Estimated by a model fitted to DFT

GeO2 (P4_2/mnm), molybdenum hopping between interstitial positions, rutile, +4 charge state by estimated DFT-r2SCAN → migration barrier 1.83 eV
ZnTe (F-43m), vacancy-assisted diffusion of substitutional yttrium on zinc sites, zinc-blende, -1 charge state by surrogate DFT-r2SCAN → migration barrier 1.56 eV
3C-SiC (F-43m), nearest-neighbor Cu_Si–N_Si pair by ML-estimated DFT-HSE06 → association energy for (Cu_Si-N_Si)⁰ from Cu_Si⁻¹ + N_Si⁺¹ (positive if bound) 1.13 eV
C (Fd-3m), N on C's site next to Si on C's site by ML-estimated DFT-HSE06 → association energy for neutral pair from neutral constituents (positive if bound) 1 eV
monoclinic HfO2 (P2_1/c), nearest-neighbor P_O–H_i pair by estimated DFT-HSE06 → association energy for (P_O-H_i)⁺⁸ from P_O⁺⁷ + H_i⁺¹ (positive if bound) -1.3 eV
rhombohedral perovskite LaAlO3, nearest-neighbor Li_Al–Sc_Al pair by ML-predicted DFT-HSE06 (remark: shallow levels aren't counted) → (+1/0) donor level above the valence band 0.54 eV
MgO (Fm-3m), Y on Mg's site next to interstitial Li by ML-predicted DFT-HSE06 → association energy for EF = Ev + Eg/2 (positive if bound) -0.48 eV
zinc-blende BN, nearest-neighbor C_B–Sc_B pair by surrogate DFT-HSE06 (remark: shallow levels aren't counted) → (+1/-1) transition level below the conduction band 1.01 eV
HfSiO4 (I41/amd), Ag migration by the interstitial mechanism, zircon-type, charge +2 by ML-estimated DFT-r2SCAN → migration barrier 0.27 eV
α-quartz SiO2 (P3_221), nearest-neighbor Be_Si–F_O pair by ML-estimated DFT-HSE06 → association energy for (Be_Si-F_O)⁰ from Be_Si⁻¹ + F_O⁺¹ (positive if bound) 2.94 eV
A-type La2O3, nearest-neighbor Na_La–Se_O pair by estimated DFT-HSE06 → association energy for neutral pair from neutral constituents (positive if bound) 2.76 eV
zircon-type ZrSiO4, nearest-neighbor H_i–Mn_i pair by ML-predicted DFT-HSE06 → association energy for EF = Ev + Eg/2 (positive if bound) 0.08 eV
diamond-cubic Ge (Fd-3m), nearest-neighbor Al_Ge–I_Ge pair by surrogate DFT-HSE06 → association energy for neutral pair from neutral constituents (positive if bound) 1.66 eV
α-Al2O3, nearest-neighbor Ge_Al–Cr_i pair by ML-predicted DFT-HSE06 → association energy for (Ge_Al-Cr_i)⁻² from Ge_Al⁻¹ + Cr_i⁻¹ (positive if bound) 1.23 eV
zinc-blende GaAs, nearest-neighbor Se_As–Ti_Ga pair by ML-estimated DFT-HSE06 → association energy for (Se_As-Ti_Ga)⁰ from Se_As⁺¹ + Ti_Ga⁰ + e⁻ (positive if bound) 0.18 eV
wurtzite GaN (P63mc), Hf on Ga's site next to Ti on Ga's site by ML-predicted DFT-HSE06 (remark: shallow levels aren't counted) → (+2/+1) double donor level above the valence band 2.32 eV
HfZrO4 (Pc), nearest-neighbor In_Hf–Ta_Hf pair, an ordered alloy by ML-estimated DFT-HSE06 → association energy for (In_Hf-Ta_Hf)⁻² from In_Hf⁻¹ + Ta_Hf⁻¹ (positive if bound) -0.1 eV
CaF2 (Fm-3m), nearest-neighbor C_Ca–N_F pair by surrogate DFT-HSE06 (remark: shallow levels aren't counted) → (+3/+2) triple donor level above the valence band 2.1 eV
α-SnO (P4/nmm), nearest-neighbor Y_Sn–Na_i pair by ML-estimated DFT-HSE06 → association energy for (Y_Sn-Na_i)⁺¹ from Y_Sn⁺¹ + Na_i⁺¹ + e⁻ (positive if bound) -0.27 eV
bixbyite In2O3 (Ia-3), nearest-neighbor B_In–F_O pair by ML-DFT-HSE06 → association energy for n-type limit, EF = Ec (positive if bound) 0.62 eV
ZnO (P6_3mc), zirconium hopping between interstitial positions, wurtzite, +2 charge state by ML-DFT-HSE06 → migration barrier 1.2 eV
diamond cubic Si (Fd-3m), interstitial Mn next to interstitial Mn by surrogate DFT-HSE06 → association energy for neutral pair from neutral constituents (positive if bound) 1.13 eV
cubic Sc2O3 (Ia-3), nearest-neighbor Ge_Sc–H_i pair by ML-estimated DFT-HSE06 → association energy for (Ge_Sc-H_i)⁻² from Ge_Sc⁻¹ + H_i⁻¹ (positive if bound) 0.19 eV
monoclinic ZrO2 (P2_1/c), nearest-neighbor Co_i–H_i pair by estimated DFT-HSE06 (remark: shallow levels aren't counted) → (+4/+3) transition level above the valence band 1.06 eV
ceria (CeO2) (Fm-3m), nearest-neighbor P_Ce–Cu_i pair by estimated DFT-HSE06 → association energy for EF = Ev + Eg/2 (positive if bound) 0.93 eV
LiTaO3 (R3c), tungsten hopping between interstitial positions, rhombohedral, +4 charge state by ML-estimated DFT-r2SCAN → migration barrier 3.14 eV
SrTiO3 (I4/mcm), nitrogen hopping between interstitial positions, tetragonal, -3 charge state by ML-predicted DFT-r2SCAN → migration barrier 1.62 eV
2H-WS2 (P6_3/mmc), nearest-neighbor Re_W–Zn_W pair by ML-DFT-HSE06 → association energy for neutral pair from neutral constituents (positive if bound) 1.5 eV
Si2N2O (Cmc2_1), argon hopping between interstitial positions, orthorhombic, -2 charge state by ML-estimated DFT-HSE06 → migration barrier 1.23 eV
w-AlN, nearest-neighbor As_N–As_N pair by ML-predicted DFT-HSE06 (remark: shallow levels aren't counted) → (+3/+2) triple donor level above the valence band 0.29 eV
β-Si3N4, nearest-neighbor In_Si–P_Si pair by ML-DFT-HSE06 → association energy for neutral pair from neutral constituents (positive if bound) 5.09 eV
Pt (Fm-3m), vacancy-assisted diffusion of substitutional zinc on platinum sites, fcc by ML-predicted DFT-r2SCAN → migration barrier 1.29 eV